# Approximate values from a learned model for known or invented materials (not calculations)

With ML-r2SCAN, we obtain for NaNO3 [Pbca] an estimated direct band gap deformation potential ∂Eg,dir/∂ln V of -0.12 eV.
Calculations on Ag4Au4Al [I4/mmm] with ML-r2SCAN yield an interband contribution to ε2 at 1.5 eV of 8.8.